Estimates, from a fitted model

ML-estimated forbidden gap [eV]:
TlAgAs2Se4: 1.34
Cs2AgBiBr3.3I2.7: 2.10
NaCl0.97F0.03: 8.40
K3Sr9Al6N13: 2.85
BaNa2SiO4: 5.61
NdS3As (Pnma): 1.92
GaCu0.99Mn0.01O2: 2.50
In0.04Ga0.96Sb: 0.66
Mg(CrSe2)2: 1.41
Te3N4: 1.96
Yb4Ge2Se3O7: 2.21
AgCd2InO4: 2.11
Dy(CuS)3: 1.66
CaSePdO6: 2.17
SnHf0.89Ti0.11O3: 2.49
ZrO1.88S0.12: 4.49
Dy2CuO4: 1.60
Sr2NiSe2.88Ti0.12O9: 3.35
Y3In3Sn2As2S8: 1.43
Li2.9SbI0.1 (P63/mmc): 1.49
Bi0.7Pb0.3Te0.45Se0.35S0.2: 0.22
Mn0.95Cu0.05O: 3.37
Cs3WClO4: 4.95
NbTlPbSe4 (Pna21): 1.05